Estimated by a model fitted to DFT

Crystal  System  Theory  Pair binding energy at total charge 0 [eV]
monoclinic HfO2  Sc-on-Hf substitution and Ag occupying one Hf site on neighbouring sites  ML-HSE06  0.76